Machine-learning estimates for materials that may not exist (not calculations).

Formula & Space group & Functional & Bulk modulus [GPa] \\
\hline
ZrCuCs₂S₄ & Fddd & ML-r2SCAN & 16.3 \\
Sn₂CaSrP₂ & P4mm & ML-r2SCAN+rVV10 & 48.9 \\
InLiSbS₄ & Imma & ML-r2SCAN & 51.6 \\
BaKS & Pnma & ML-r2SCAN+rVV10 & 12.9 \\
Sc₂MgBaTe₅ & C2/m & ML-PBEsol & 39.6 \\
Sn₁₀CoMg₃ & C2/c & ML-LDA & 59 \\
AuGdSb & P6₃/mmc & ML-r2SCAN & 82 \\
PdIrTiZr₃La & I4/mmm & ML-r2SCAN & 105 \\
RbKCuP & Pnma & ML-r2SCAN & 22.5 \\
NiAg3 & P4/nmm & ML-r2SCAN & 118 \\
ZnPdZr₄ & I422 & ML-r2SCAN & 115 \\
Nb₃TiC₄ & R3̄m & ML-r2SCAN & 302 \\
Pd₁₄Bi₁₀Sc₄La & P321 & ML-r2SCAN+rVV10 & 103 \\
AlHo₃La₂C₃ & Pmmn & ML-r2SCAN+rVV10 & 74 \\
Mg₉Si₆Ge₂Te₁₈S₄ & Pc & ML-r2SCAN+rVV10 & 30.7 \\
PdSr₆Sb₂ & P6̄2m & ML-r2SCAN+rVV10 & 31.0 \\